Estimates, from a fitted model

For each compound: ML-estimated atomic volume [Å³]; ML-estimated highest zone-center phonon frequency [cm⁻¹]
H10 Mo1 N2 O7 = 9.3 3221
Ga1 S8 Sb1 Ti2 = 22 440
H2 Ni2 O3 = 8.3 2824
Ba1 Na2 O7 V2 = 14.8 932
K2LiAs3S6 = 25 438
K0.08Li3.92Mg3P3ClO12 = 11.6 1157
B0.94Sb0.06 = 8.4 1152
Ag1 As2 O8 W1 = 13.2 1054
Tb2Al6Ge4Ni = 19.4 359
As2 Ga1 Na1 O7 = 11.9 1019
C4 Hg1 Mg1 N4 S4 = 19.9 2149
C10H8Br2Cl2O2Ti = 14.4 3262
Co1 Cs1 F3 O6 P4 = 17.2 1136
In9 Ir13 = 17.4 234
Cu1 O8 Sm1 Te2 = 13.3 823
H7PbC6IN2O3 = 12.8 3404
As2 Ge2 O1 = 22 618
Ce4 Mg7 P6 = 22 330
Tb3PrIn4NiS13 = 21 363
SrCaFe4O8 = 13.6 794
Cu2 F6 Mg2 S1 = 12.2 643
Ge12 K10 Sr1 = 33 290
Br6 Mo1 Tl2 = 30 255
O6 Ru1 S2 = 14.0 1151
Ba3 Mg1 S9 Sb2 = 27 412
Ni3 Sc1 = 12.8 287
Eu1 Sc2 Te4 = 30 225
Cu1 In2 Se4 = 26 216
F6 O1 Sr4 = 16.4 405
Y6Zn4Te12S = 30 262
Hg2 O4 Si1 (space group Pnma, orthorhombic) = 13.7 966
Ge1 H1 Ni1 Tl1 (space group P4/nmm, tetragonal) = 15.0 894